Approximate values from a learned model for possibly hypothetical materials:

We ran ML-DFT-r2SCAN on Y2HfMg2Zn6InPd6 (P-1, #2) and found that its interband ε2 (0.75 eV) is 61.

We ran ML-DFT-r2SCAN on Li2Hf9Zn6Ge3 (P-42m) and found that its rms Fermi velocity is 2.9 ×10⁵ m/s.

We ran ML-DFT-r2SCAN on Ag8Zn4As (I4/mmm, #139) and found that its states at Fermi level with spin-orbit coupling is 0.25 per eV per atom.

When Ti0.45Si0.39Ta0.16O2.08 glass is calculated with ML-r2SCAN with HSE06's shift (remark: a learned potential made the glass; this method failed a lab check), the refractive index at 633 nm is 1.92.

When W2Ni3P (I-4, #82) is calculated with ML-DFT-r2SCAN, the interband ε2 (0.75 eV) is 60.

We ran ML-DFT-r2SCAN on NaHoTe2 (R-3m, #166) (remark: 4f moments left out) and found that its net magnetic moment is 0.00 μB per atom.

When the AlGaN (Al content 75%)–InAlN (In content 6.25%) heterointerface, coherently strained to (0001)-oriented AlN is calculated with ML-HSE06+SOC, the estimated second layer's gap is 5.0 eV.

When F vacancy in CaAlF5 (C2/c) (in the growth that favours it most) is calculated with ML-r2SCAN with HSE06 band edges (remark: further charges may be stable), the formation energy with Fermi level at valence band top (charge +1) is -5.3 eV.

When CsNaNpF6 (P-31c, #163) is calculated with ML-r2SCAN shifted to the HSE06 gap, the birefringence at 589 nm is 0.010.

When Pd6Ag5B2 (P-62m, #189) is calculated with ML-DFT-r2SCAN, the daylight through a 10 nm film is 30 %.

When Cu2MnPbS4 (I-42m, #121) is calculated with ML-DFT-r2SCAN, the Curie Weiss temperature is 83 K.

When BiBaFe2O6 (R3, #146) is calculated with ML-r2SCAN+U, the Poisson ratio is 0.29.